Estimates, from a fitted model

For each compound: ML-estimated Debye temperature [K]; ML-estimated volume per atom [Å³]
NdCu₁.₁₆Ge₀.₈₄ is 296, 19.94
Rb₂V₂P₂O is 250, 22.0
Be₄Zn is 897, 9.21
Ba₅In₄Sn₅ is 186, 35.0
LaCo is 177, 23.2
TaSe₁.₂₁Te₀.₇₉ (R3m) is 168, 23.7
Fe₂.₈₈Dy₀.₀₄Ge₁.₀₂Te₂ (P6₃/mmc) is 212, 18.69
Fe₃NPd is 326, 11.52
Mn₂GeRh is 336, 13.68
TbNi₄P₂ is 433, 13.10
Fe₃La₂Si₅ is 444, 16.64
Rh₅P₁.₉₆B₁.₀₄ is 318, 12.43
GeW is 398, 15.15
NdSbPd is 235, 23.5
BaCaSn is 201, 37.8
HfNbV is 208, 18.29